Estimates, from a fitted model

Columns: ML-estimated thermal conductivity λ [W/(m K)]; ML-estimated bulk modulus K [gigapascals]; ML-estimated mean atomic volume [Å³]
Ca2.958Fe0.042Ga2Si3O12H0.28 = 4.69 153 10.8
Cu2Ru = 53 185 12.4
Ge0.324Sn0.486Se2 = 1.01 19.3 28
YbZn2Si2 = 21.6 80 17.9
N5Rh19P12 = 11.1 213 12.8
NaSrP = 2.47 41.7 26
MgS4Pd = 7.4 57 18.8
Li3SmTeH4 = 2.40 41.7 13.3
orthorhombic VCuS2 (space group Pna2_1, no. 33) = 1.97 91 16.1
CaZnSbF = 1.93 55 20
CuMo0.25W0.75O4 = 3.08 126 11.3
Ba0.22Sr0.78SnO3 = 3.18 167 13.3
In1.72As0.26Te0.06S2.94 = 0.98 41.1 24
YGe2HO6 = 3.51 109 11.8
CeSb12Pd4 = 5.2 81 25
Tm3NbO7 = 1.04 143 12.8
KHf2BiO6 = 2.00 138 14.0
La0.9Sr0.1SbSe2O = 1.24 52 24
RbAlCu6W3S14 = 1.79 29.8 22
Er2WO6 = 2.82 166 12.3
ScAl(LaO3)2 = 4.22 171 12.2
Ag2MgBr4 = 0.362 25.2 26
K3AgTe2 = 1.09 16.3 40
Eu0.58Ba0.42O = 1.73 87 18.5